Wherever a method is named below, the value is a machine-learned estimate of what it would give, not a calculation or measurement. Some random noise has been added.

For reference, the estimated r2SCAN segregation energy per atom (most stable interface position minus a position inside the semiconductor) for an interstitial vanadium atom at the Ge(001) face beneath a layer of ZrSi2 (C49) (remark: an idealized interface) is -2.6 eV.
This section concerns C at an interstitial site at the plane of contact between ZrNi3 (relaxed from COD 1523228) and Si(001) (remark: an idealized interface), whose segregation energy per dopant atom in estimated r2SCAN is -2.4 eV.
For the best-site segregation energy (interface minus semiconductor interior) for interstitial Li at the plane of contact between RhIn (relaxed from COD 1539275) and Si(001) (remark: an idealized interface), the estimated r2SCAN value is -1.2 eV.
For the dopant segregation energy (best interface site relative to the semiconductor interior, negative if the interface is preferred) for a substitutional Al atom placed at the Pd5In3-on-Si(111) interface (remark: an idealized interface), the estimated r2SCAN value is about -1.1 eV.
Density functional theory with estimated r2SCAN puts the segregation energy (minimum dopant energy over interface sites minus its energy within the semiconductor) for one N atom in place of a host Si atom at the buried interface of TiCu-covered Si(001) (remark: an idealized interface) at about -2.67 eV.
With estimated r2SCAN, the bulk-to-interface transfer energy (dopant energy at the best interface site minus that in the semiconductor) for one Cl atom in an interstitial position at the boundary between Si(110) and a film of Gd3Si5 (remark: an idealized interface) is about -5.55 eV.
System: B on the Si sublattice at the interface that Si(001) forms with Y5Ge3 (Mn5Si3 type) (remark: an idealized interface); functional: estimated r2SCAN; segregation energy per atom (most stable interface position minus a position inside the semiconductor): about -1.1 eV.
